Output of a DFT surrogate (not simulated directly)

We ran ML-r²SCAN+rVV10 with HSE06 band edges on a film of CuAu(101) on LaInO3(100) (orthorhombic perovskite type) and found that its ΦBn is 1.82 eV.

We ran ML-r²SCAN+rVV10 with HSE06 band edges on a film of Au(001) on LaInO3(100) (orthorhombic perovskite type) and found that its ΦBn is 2.03 eV.

When a film of Ru(0001) on Y2O3(110) (bixbyite type) is calculated with ML-r²SCAN+rVV10 with HSE06 band edges, the ΦBn is 2.41 eV.

When Cu3Au(111) on KTaO3(110) (cubic perovskite structure) is calculated with ML-r²SCAN+rVV10 with HSE06 band edges, the ΦBn is -0.29 eV.

We ran ML-r²SCAN+rVV10 with HSE06 band edges on a film of AgMg(110) on La2SiO5(100) (X1 oxyorthosilicate type) and found that its ΦBn is 1.92 eV.

We ran ML-r²SCAN+rVV10 with HSE06 band edges on Os(0001) on Y2Si2O7(110) (thortveitite structure) and found that its ΦBn is 2.64 eV.

When a film of Cu(001) on Si3N4(0001) (α-silicon nitride structure) is calculated with ML-r²SCAN+rVV10 with HSE06 band edges, the ΦBn is 3.91 eV.

When a film of Na(110) on ZrO2(100) (polar orthorhombic hafnia structure) is calculated with ML-r²SCAN+rVV10 with HSE06 band edges, the ΦBn is 0.74 eV.